Rough figures, taken from calculations and perturbed at random

Task: estimate the approximate HSE06 result for interstitial O beside a Mo atom occupying an In site in bixbyite In2O3 (Ia-3).
Answer: E(+1/0) − E_VBM 1.94 eV

Task: estimate the approximate HSE06 result for a complex of B replacing a C atom and a H interstitial in 4H-SiC (remark: at or just beyond a band edge in HSE06).
Answer: thermodynamic +1/0 level above the valence band 0.19 eV

Q: What does approximate HSE06 give for the Al_Hf-Ti_Hf complex in HfZrO4 (Pc) (an ordered alloy) (remark: Al_Hf–Ti_Hf can rearrange into a lower defect)?
A: The location of ε(0/-1) above the valence band edge is 1.13 eV.

Task: estimate the approximate HSE06 result for a complex of P in place of one Si atom and Y in place of one Zr atom in zircon, ZrSiO4.
Answer: thermodynamic charge transition level (0/-2) from the valence band 5.56 eV